A fitted model's guesses for materials that may not exist

When Zn3FeN [No. 63] is calculated with ML-r²SCAN, the plasma frequency ωp is 2.8 eV.
We ran ML-DD-RSH-CAM on the H_i defect in Cu2HfTe3 [No. 12] (remark: further charges may be stable) and found that its (-/0) charge transition level above the VBM is 0.1 eV.